ML estimates for materials that may not exist (not simulated directly)

| crystal | symmetry | system | functional | remark | E(+1/0) - E<sub>VBM</sub> [eV] |
|---|---|---|---|---|---|
| Nd6ZrTi2S4BrN7 | P-1 | Se on Br's site | ML-HSE06 | further charges may be stable; 4f levels left out | 0.16 |